Estimates, from a fitted model

Table. ML-estimated band gap [electronvolts].
KBa0.5Zn0.5PS4 3.62
Sm2CdS3.94O0.06 2.45
Cu(NCO)2 2.26
Eu4Sm2K3Si3S16 1.75
Fe0.87Zn0.13O 1.81
Co0.0192Cu1.9008O0.99N0.09 2.42
TeO (tellurium monoxide) 2.18
Be3SbN 0.88
Al3LiTe5 2.50
TbCBrN2 3.83
Bi1.62Sb0.38Te1.7Se1.3 0.21
DyPOs3S10 1.24
Ta0.9Nb0.1TeH6C2Cl5 1.91
Ga0.635Ag0.665Ge0.36Se0.01S1.99 2.72
BGaZnO4 4.62
LaTeBO2 2.84
GeY12O20 5.79
Lu4Zn2Ag2Se9 1.83
CuZnO2 1.86
Eu2SeO6 2.66
NiY2SrO5 2.47
ErRbSiS4 3.57
YCdClO2 4.10
Bi0.7Sb1.3Te3 0.16